Estimates, from a fitted model

ML-estimated bandgap [eV]
KPrBeSe3 (Cmcm, no. 63): 2.69
SrC2O2P2: 3.59
K2FeV2S0.7O6.3: 1.62
Pr0.75Sc0.25CuO2: 3.24
CdGeAlN3: 3.03
Y0.01Nd0.99CoO3: 0.90
Sn0.24Pb0.76Se: 0.06
SiAg2Te2Se: 1.11